Output of a DFT surrogate for possibly hypothetical materials (not simulated directly):

When Al0.75Ga0.25Sb/AlAs0.625Sb0.375 on GaSb(001) is calculated with ML-HSE06 with spin–orbit coupling, the predicted energy gap of the second layer is 1.18 eV.
We ran ML-r2SCAN on Ir₃Sn₄Cu₂Zr₃N (#25) and found that its lowest principal unscreened plasma frequency is 1.69 eV.